Estimates for ideal, clean interfaces

{"compound": "YPt3 (110) [Pm-3m] on CaSnO3 (010) [Pnma]", "method": "estimated r2SCAN+rVV10", "remark": "this method failed a lab check: work of separation", "work of separation [J/m²]": 2.08}
{"compound": "Pt (100) [Fm-3m] on InSe (0001) [P-6m2]", "method": "estimated r2SCAN+rVV10", "remark": "this method failed a lab check: work of separation", "work of separation [J/m²]": 1.21}
{"compound": "TeO2 (101) [P4_12_12] on YOF (0001) [R-3m]", "method": "estimated r2SCAN+rVV10", "work of separation [J/m²]": 0.36}
{"compound": "Fd-3m Bi2Ir2O7(111) on P3221 CaIr2P2(10-10)", "method": "estimated r2SCAN+rVV10", "remark": "this method failed a lab check: work of separation", "work of separation [J/m²]": 2.03}
{"compound": "Fd-3m C(110) on P-3m1 MgBe2N2(0001)", "method": "estimated r2SCAN+rVV10", "work of separation [J/m²]": 0.75}
{"compound": "Pd7Se4 (010) [P2_12_12] on PbSb2O6 (10-11) [P-31m]", "method": "estimated r2SCAN+rVV10", "remark": "this method failed a lab check: work of separation", "work of separation [J/m²]": 1.06}
{"compound": "CuAl2 (211) [I4/mcm] on ScPtSb (110) [F-43m]", "method": "estimated r2SCAN+rVV10", "remark": "this method failed a lab check: work of separation", "work of separation [J/m²]": 2.08}
{"compound": "Zr (0001) in contact with MgGa2O4 (001)", "method": "estimated r2SCAN+rVV10", "remark": "this method failed a lab check: a work of adhesion's change between two substrates", "work of separation [J/m²]": 2.37}
{"compound": "Ti2AlC (0001) [P6_3/mmc] on Xe (100) [Fm-3m]", "method": "estimated r2SCAN+rVV10", "remark": "this method failed a lab check: work of separation", "work of separation [J/m²]": 0.18}
{"compound": "Na3P (10-10) [P6_3/mmc] on Si2N2O (010) [Cmc2_1]", "method": "estimated r2SCAN+rVV10", "work of separation [J/m²]": 1.75}
{"compound": "RhTe (10-10) [P6_3/mmc] on Au2O3 (110) [Fdd2]", "method": "estimated r2SCAN+rVV10", "remark": "this method failed a lab check: work of separation", "work of separation [J/m²]": 2.23}
{"compound": "Co2MnGa (111) [Fm-3m] on La2O3 (0001) [P-3m1]", "method": "estimated r2SCAN+rVV10", "remark": "this method failed a lab check: work of separation", "work of separation [J/m²]": 2.1}
{"compound": "Ho (10-11) [P6_3/mmc] on ScPt (110) [Pm-3m]", "method": "estimated r2SCAN+rVV10", "work of separation [J/m²]": 2.61}
{"compound": "TaSe3 (001) [P2_1/m] on AuSn4 (110) [Ccce]", "method": "estimated r2SCAN+rVV10", "work of separation [J/m²]": 0.55}
{"compound": "TiSe (10-10) [P6_3/mmc] on HfB2 (10-11) [P6/mmm]", "method": "estimated r2SCAN+rVV10", "work of separation [J/m²]": 2}
{"compound": "TiSe2 (0001) [P-3m1] on Ti3InN (100) [Pm-3m]", "method": "estimated r2SCAN+rVV10", "work of separation [J/m²]": 1.75}
{"compound": "RuAl (100) [Pm-3m] on Rb2HgO2 (001) [I4/mmm]", "method": "estimated r2SCAN+rVV10", "remark": "this method failed a lab check: work of separation", "work of separation [J/m²]": 0.48}
{"compound": "Er (10-11) [P6_3/mmc] on La2O2Te (103) [I4/mmm]", "method": "estimated r2SCAN+rVV10", "remark": "this method failed a lab check: work of separation", "work of separation [J/m²]": 1.52}
{"compound": "Cr3Si (110) [Pm-3n] on BaAg2 (011) [Imma]", "method": "estimated r2SCAN+rVV10", "work of separation [J/m²]": 2.29}
{"compound": "Ti2AlC (0001) [P6_3/mmc] on TbMg (111) [Pm-3m]", "method": "estimated r2SCAN+rVV10", "work of separation [J/m²]": 2.8}
{"compound": "V3S (101) [I-42m] on SrPd5 (11-21) [P6/mmm]", "method": "estimated r2SCAN+rVV10", "work of separation [J/m²]": 3.74}
{"compound": "As (0001) [R-3m] on AgCuS (001) [Cmcm]", "method": "estimated r2SCAN+rVV10", "remark": "this method failed a lab check: work of separation", "work of separation [J/m²]": 0.74}
{"compound": "Ir2P (111) [Fm-3m] on MoO2 (001) [P4_2/mnm]", "method": "estimated r2SCAN+rVV10", "work of separation [J/m²]": 2.02}
{"compound": "SeO2 (100) [P4_2/mbc] on SnWO4 (010) [Pnna]", "method": "estimated r2SCAN+rVV10", "work of separation [J/m²]": 0.29}
{"compound": "TiC (100) [Fm-3m] on NbAu2 (10-10) [P6/mmm]", "method": "estimated r2SCAN+rVV10", "work of separation [J/m²]": 3.32}
{"compound": "Cmcm Sr3Sn2O7(100) on Fm-3m NaCl(110)", "method": "estimated r2SCAN+rVV10", "work of separation [J/m²]": 0.52}
{"compound": "TmTl (100) [Pm-3m] on Ni3Sn4 (20-1) [C2/m]", "method": "estimated r2SCAN+rVV10", "work of separation [J/m²]": 2.98}
{"compound": "MoP (0001) [P-6m2] on CoB (001) [Pnma]", "method": "estimated r2SCAN+rVV10", "work of separation [J/m²]": 5.07}
{"compound": "Co2B (110) [I4/mcm] on MgCu2 (100) [Fd-3m]", "method": "estimated r2SCAN+rVV10", "work of separation [J/m²]": 3.52}
{"compound": "BaNiO3 (10-10) [P6_3/mmc] on MgAl2O4 (111) [Fd-3m]", "method": "estimated r2SCAN+rVV10", "work of separation [J/m²]": 2.32}
{"compound": "Zr5Ge3 (0001) [P6_3/mcm] on PbI2 (0001) [P6_3mc]", "method": "estimated r2SCAN+rVV10", "remark": "this method failed a lab check: work of separation", "work of separation [J/m²]": 1.55}
{"compound": "ZrAl3 (001) [I4/mmm] on LaCuO3 (01-12) [R-3c]", "method": "estimated r2SCAN+rVV10", "work of separation [J/m²]": 6.58}